# Output of a DFT surrogate for possibly hypothetical materials

| crystal | space group | case | theory | ionization potential (IP) [eV] |
|---|---|---|---|---|
| C₈H₈Br₂CoN₂S₂ | C2/c | (010) surface, from the bulk band edges | ML-r²SCAN+rVV10 | 5.82 |
| PuO₂ | Pnnm | (010) surface, from the bulk band edges | ML-r²SCAN | 5.11 |
| SrP₂O₆ | P2₁/c | (001) surface, from the bulk band edges | ML-HSE | 9.73 |
| AgZnGaTe₃ | Cm | (010) surface, from the bulk band edges | ML-r²SCAN | 4.84 |
| Ga₃AlSb₄ | I-42m | (101) surface, from the bulk band edges | ML-HSE | 4.71 |
| orthorhombic antiperovskite Ba₃SiO | - | (100) surface, from the bulk band edges | ML-r²SCAN+rVV10 | 1.75 |
| CdZn₄O₅ | Cc | (10-1) surface, from the bulk band edges | ML-HSE | 6.63 |
| Cs₂MgF₄ | I4/mmm | (116) surface, from the bulk band edges | ML-r²SCAN | 6.97 |
| Si2SeS3 | P42/nmc | (211) surface, from the bulk band edges | ML-HSE | 6.49 |
| AgGaTe₂ | C2/c | (11-1) surface, from the bulk band edges | ML-r²SCAN+rVV10 | 5.06 |
| CaAl₄As₄S | R3m | (11-20) surface, from the bulk band edges | ML-r²SCAN+rVV10 | 5.25 |
| CaY₂S₄ | Cmmm | (010) surface, from the bulk band edges | ML-r²SCAN+rVV10 | 5.76 |
| LiScCoSb | F-43m | (110) surface, from the bulk band edges | ML-HSE | 3.45 |
| Cu₂Si(P₂O₇)₂ | C2/c | (001) surface, from the bulk band edges | ML-r²SCAN+U | 8.46 |
| K₃Ba₄Cd₆H₄ICl₁₈ | P-1 | (011) surface, from the bulk band edges | ML-HSE | 6.91 |
| GaTaN₂ | R3m | (10-11) surface, from the bulk band edges | ML-HSE | 4.38 |